These calculated values have been blurred a little, so none is exact

{"compound": "α-Al2O3", "space_group": "R-3c", "system": "C on O's site next to N on O's site", "method": "approximate HSE", "pair binding energy (C_{O}[0] + N_{O}[-] ⇌ (C_{O}-N_{O})[-], energy released on pairing) [eV]": 1.29}
{"compound": "beta-Ga2O3", "space_group": "C2/m", "system": "Fe on Ga's site next to Ge on Ga's site", "method": "approximate HSE", "pair binding energy (Fe_{Ga}[-] + Ge_{Ga}[+] ⇌ (Fe_{Ga}-Ge_{Ga})[0], energy released on pairing) [eV]": 0.44}
{"compound": "3C-SiC", "space_group": "F-43m, No. 216", "system": "vacancy–B defect pair (Va_{C}–B_{Si})", "method": "approximate HSE", "pair binding energy (B_{Si}[-] + Va_{C}[2+] ⇌ (B_{Si}-Va_{C})[+], energy released on pairing) [eV]": 2.73}
{"compound": "ferroelectric orthorhombic HfO2", "system": "Y–Si defect pair (Y_{Hf}–Si_{Hf})", "method": "approximate HSE", "remark": "the host may rearrange around Si_Hf–Y_Hf(+2); the host may rearrange around Y_Hf(+1)", "pair binding energy (Fermi level at the host's own trapped hole's level, energy released on pairing) [eV]": 0.62}